crystal; space group; theory; result
trigonal SnS2(0001) on a rhombohedral UO2F2(0001) substrate; -; ML-r2SCAN+rVV10 with HSE06 band edges; band offset CBM(SnS2) − CBM(UO2F2) 0.10 eV
C6H4N10Se2Mg; C2/c, no. 15; ML-r2SCAN+rVV10; equivalent Debye temperature for the first phonon frequency moment 1588 K
Li2Ga2SnHgAs6; C2/c; ML-r2SCAN+rVV10; mean atomic volume 22.7 A^3/atom
CuPuBr6; C2, no. 5; ML-r2SCAN+rVV10; ΔE to next VB (same spin) 0.086 eV
NaGdAs2Pb2W2O15; R3m, no. 160; ML-r2SCAN+U shifted to the HSE06 gap; Abbe's number 28.0
CaFe3(PO4)(SO4)(OH)6; R3m, no. 160; ML-r2SCAN+U shifted to the HSE06 gap; index of refraction at 589 nm for light polarized perpendicular to the c-axis 1.82
Ca2MgGa7; P-4m2, no. 115; ML-r²SCAN; Fermi velocity v_F (rms) 8.6 ×10⁵ m/s
Y4GeN3; P63/mmc, no. 194; ML-r²SCAN; mean atomic volume 16.8 A^3/atom